Please note that all values here are machine-learned estimates of the indicated method's results, not actual calculations or measurements. Some random noise has been added.

ML-estimated HSE predicts the binding energy (positive if they attract) (between neutral defects) for the S_Si–Mg_Ge pair in zinc-blende GeSi (compositionally ordered alloy) to be about 2.9 eV.
What does ML-estimated r²SCAN give for the segregation energy (minimum dopant energy over interface sites minus its energy within the semiconductor) of a substitutional P atom at the interface of Tl on SiGe(100) (remark: an idealized interface)? -1.0 eV.
The ML-estimated r²SCAN data give the impurity-modified work of separation for the Ru(0001)-on-BaO-ended BaZrO3(001) interface carrying Cr at a coverage of 0.53 ML (remark: not checked against measurements) as 1.64 J/m².
Result for the As_{Si}-Fe_{i} associate in diamond cubic silicon, ML-estimated HSE level, pair binding energy (neutral pair from neutral constituents, positive = bound): 0.4 eV.
For the association energy (neutral defects, isolated defects minus complex) for S_i–V_Ge in α-quartz GeO2 (P3121), the ML-estimated HSE value is 9.58 eV.
In ML-estimated HSE, the pair stabilization energy (energy saved by combining two neutral defects into a neutral complex) associated with the Ga_Mo substitutional defect and an adsorbed vanadium atom on neighbouring sites in monolayer MoSe2 is 3.4 eV.
Next is a complex of one Ru atom adsorbed on the sheet and the O-on-Se substitution at nearest-neighbour separation in monolayer WSe2, where ML-estimated HSE puts the pair dissociation energy (energy needed to split the neutral pair into isolated neutral defects) at 0.50 eV.
The value we adopt for the ML-estimated r²SCAN interface segregation energy (referenced to the dopant inside the semiconductor, negative if the best interface site attracts it) of Cr (bcc) on Si(100) with a single W interstitial at the interface (remark: an idealized interface) is -2.8 eV.
We consider a vacancy decorated with one Be and three C on adjacent substitutional sites in α-Ge (remark: all defects neutral), for which the ML-estimated HSE total vacancy-dopant binding energy is about 1.0 eV.
The ML-estimated r²SCAN data give the dopant segregation energy for one Be atom in place of a host Si atom located at the SiGe(110)/V boundary (remark: an idealized interface) as about -1.3 eV.
ML-estimated r²SCAN | an interface between NiB and Si(100) containing the Fe interstitial (remark: an idealized interface) | segregation energy (negative when the best interface site is more stable than a site inside the semiconductor) | -2.27 eV
According to ML-estimated HSE, the binding energy (positive if they attract) (between neutral defects) for the nitrogen–platinum complex (N_i–Pt_i) in A-lanthanum oxide equals 3.7 eV.
Going by ML-estimated r2SCAN+rVV10, the work of separation after relaxation for the Co(0001)/Y2SiO5(-111) interface after the addition of F at 13.2 atoms per nm² (remark: this method failed a lab check: a work of adhesion's change between two substrates) should be 1.2 J/m².
For a system consisting of Ga occupying one Si site at the plane of contact between TiAl (L10) and SiGe(110) (remark: an idealized interface), the ML-estimated r²SCAN dopant segregation energy is -0.2 eV.
We report the ML-estimated HSE association energy for neutral defects (positive means attraction) for the (W_Ga–Al_Ga) defect complex in GaAs as -0.09 eV.
As for a complex of one vacancy and one S and two Mg on adjoining lattice sites in Si-I, the total neutral-cluster binding energy with ML-estimated HSE comes out at 6.7 eV.
